Properties predicted by machine learning for materials that may not exist:

- triclinic Mg₂BeAl₂Te₂S₄ in P1̄: ML-r2SCAN and r2SCAN+rVV10 optical dielectric constant 4.89
- MgZn2P2 in P-4m2: ML-r2SCANh optical dielectric constant 9.6
- hexagonal Gd₂VSnSe₃O₂ in P6₃/mmc: ML-hybrid DFT (HSE06) optical dielectric constant 8.9
- SmGeBO5 in C2/c: ML-DFT (r2SCAN) optical dielectric constant 3.63
- tetragonal Cu₂BeGeO₄ in I4̄2m: ML-r2SCANh optical dielectric constant 4.37
- monoclinic Mg₄Zn₈Se₂SO₉ in Cm: ML-hybrid DFT (HSE06) optical dielectric constant 3.95
- orthorhombic caesium permanganate in Pnma: ML-hybrid DFT (HSE06) optical dielectric constant 2.66
- BaHCl in P4/nmm: ML-DFT (r2SCAN) optical dielectric constant 3.36